Formula	Space group	Case	Functional	Remark	Result
cubic RbCdF3(110) surface	Pm-3m	from the bulk band edges	ML-r²SCAN	-	E_vac − E_CBM 3.69 eV
monoclinic Zn8Ag2Ge	C2/m	-	ML-r²SCAN	-	absorptive part of the interband relative permittivity at 2 eV 21.1
tetragonal Fe3Zn2Pt	P4/mmm	-	ML-r²SCAN	-	reflectivity at 650 nm 63.6 %
tetragonal In2GeS	I-42d	absolute temperature 300 K	ML-r²SCAN	-	median group velocity vg of the heat carriers 1.97 km/s
Bi4Y3S8	C2/m	-	ML-r2SCAN+rVV10	-	reflectivity at 450 nm 32.4 %
In4Si3Bi8WO24	P-1	-	ML-HSE06+D3	-	net magnetization 0.002 μ_B/atom
tetragonal CrZrAsO6	P4_2nm	absolute temperature 300 K	ML-r2SCAN+U	-	phonon frequency below which 90% of the heat is carried 231 cm⁻¹
In(101) on LaScO3(100)	-	-	ML-r2SCAN+rVV10	this method failed a lab check	interfacial work of adhesion (bounded above by 2γ of the metal) 0.78 J/m2
orthorhombic Nd7AmS4O8	P2_12_12	-	ML-r²SCAN	4f levels left out	r2SCAN gap without SOC 0.59 eV
monoclinic AlPO2(SeO3)2	P2_1/c	-	ML-r²SCAN	-	hole polaron binding energy 361 meV
monoclinic Sr2Ni2InSn3	Cm	-	ML-r²SCAN	-	Poisson's ratio (μ) 0.256
FeNbAsO6	P42nm	-	ML-HSE	-	maximum magnetic moment on an individual atom 3.45 μB
tetragonal Cd2Bi3PPb4Br2O5	I4mm	-	ML-r2SCAN+rVV10	-	largest gap in the vibrational density of states (VDOS) 68 cm⁻¹
cubic NbNi6Al	Pm-3m	-	ML-r²SCAN	-	D(EF) 0.152 per eV per atom
tetragonal La5Co3	I4/mcm	-	ML-r²SCAN	-	cohesive energy of the solid 4.18 eV/atom
tetragonal BaIn2Te4	I-4	-	ML-r2SCAN+rVV10 and r2SCAN	-	⟨ħω_LO⟩ 15.6 meV
Li3InNb2O8	P1	neutral O vacancy	ML-r²SCAN	-	vacancy-induced Δμ_tot -0.001 μB
triclinic Na4SiO4	P-1	-	ML-r²SCAN	-	phonon cut-off frequency ν_max 987 cm⁻¹
orthorhombic Y5Co3B4Pd2Pt	Fmmm	-	ML-r²SCAN	-	mass density 7.63 g/cm3
orthorhombic Ru2Ga	Pbam	neutral ruthenium vacancy (VRu)	ML-r²SCAN	-	vacancy-induced Δμ_tot 0.005 μB
Sr14CaMg	Imm2	-	ML-r²SCAN	-	spectral position of the reflectivity minimum 494 nm
tetragonal Mg3In3Ga4Fe2Cu5Ni3	P-4m2	-	ML-r²SCAN	-	mass density 7.29 g/cm3
orthorhombic Pd6SrPt5	Cmmm	-	ML-r²SCAN	-	ε″(633 nm) 19.5
trigonal K8HgI3Br2Cl5	P3m1	-	ML-r2SCAN+SOC	-	valence-band spin-splitting energy 0.17 meV
orthorhombic Ag3TaO4	Ama2	-	ML-r²SCAN	-	estimated direct gap Eg^dir 1.13 eV
tetragonal Ba6Li8S15(001) surface	I4/m	-	ML-r²SCAN	-	azimuthally averaged tensile surface stress 0.20 N/m
orthorhombic Sc6PtMg5	Cmce	-	ML-r²SCAN	-	cohesive energy per atom with spin-orbit coupling (SOC) 3.43 eV/atom
tetragonal Ca2GeCr4S10	P4_2/mbc	-	ML-r2SCAN+rVV10	-	phonon free energy Fph(50 K) 44.1 meV atom⁻¹
tetragonal Y4CaNi	P4/mmm	-	ML-r²SCAN	-	maximum plasma energy ħω_p 2.59 eV
tetragonal TiRhIn	P4/mmm	-	ML-r²SCAN	-	reflectivity at 450 nm 50.6 %
orthorhombic NaC2N3	Cmc2_1	neutral nitrogen vacancy (VN)	ML-r²SCAN	-	vacancy-induced Δμ_tot 1.024 μB
Eu3Zr3ScP9N23	I212121	-	ML-r²SCAN	-	c-axis hole effective mass 19.4 m_0